README: all listed values are machine-learned estimates of what the stated method would give and should not be cited as calculations or measurements. Some random noise has been added.

Modelling a single In atom replacing Ge at the interface between a-Lu2O3 and Ge(001) (remark: an idealized interface; a learned potential made the glass) with ML-predicted r²SCAN, one finds that the interfacial segregation energy (energy at the preferred interface site, taking the semiconductor interior as zero) is -0.06 eV.
With the ML-predicted r²SCAN functional, the relaxed work of separation (impurity left on the energetically preferred surface) for an interface holding 1/3 ML of F between Nb(110) and HfO2(-111) (baddeleyite structure) (remark: not checked against measurements) works out to about 0.9 J m⁻².
Evaluating the binding energy (positive means attraction) for neutral defects for Cr on Zn's site next to Pd on Zn's site in zinc-blende ZnSe (F-43m) with ML-predicted HSE06 gives 1.7 eV.
Property: association energy (positive means attraction) for neutral defects; system: the (Au_i + Ru_Ge) complex in diamond-cubic germanium; ML-predicted HSE06 value: 1.7 eV.
The value we adopt for the ML-predicted HSE06 total association energy (energy released when the vacancy and all dopants come together, all species neutral) of the S2NV complex in diamond cubic Si (Fd-3m) is 7.9 eV.
Result for Sb(0001) in contact with MgTiO3(10-14) (ilmenite type) across an interface containing C impurities at 4.0e14 cm⁻² (remark: this method failed a lab check: a work of adhesion's change between two substrates), ML-predicted r2SCAN+rVV10 level, relaxed separation work (lower of the values for leaving the impurity on the film or on the substrate): 0.4 J m⁻².
The ML-predicted HSE06 number for the pair binding energy for neutral defects (positive if bound) of F on O's site next to interstitial Ru in anatase TiO2 (I41/amd) is 0.0 eV.
With ML-predicted HSE06, the binding energy for neutral pair from neutral constituents (energy released on pairing) for the nickel–hafnium complex (Niᵢ–Hfᵢ) in C-type scandium oxide is 1.0 eV.
In the ML-predicted HSE06 description of the P–Si complex (P_{Sr}–Si_{O}) in tetragonal SrTiO3, the binding energy (positive if they attract) (between neutral defects) is 3.5 eV.
In the ML-predicted HSE06 description of Cd on Ge's site next to Mn on Ge's site in zinc-blende SiGe (F-43m, an ordered alloy), the binding energy (positive if they attract) (between neutral defects) is 0.76 eV.
Here the pair binding energy for neutral defects (positive means attraction) for vanadium on Ge's site next to interstitial vanadium in diamond-cubic Ge (Fd-3m) is given by ML-predicted HSE06 as 2.3 eV.
ML-predicted HSE06 puts the binding energy of the complex for neutral pair from neutral constituents (positive if bound) for Ba on In's site next to C on O's site in bixbyite In2O3 (Ia-3) at about 1.8 eV.
Our ML-predicted HSE06 estimate of the binding energy (positive if they attract) (between neutral defects) for a defect pair of sodium in an interstitial position and vanadium in an interstitial position in zinc-blende Si0.5Ge0.5 (F-43m, No. 216, ordered mixed crystal) is 0.96 eV.
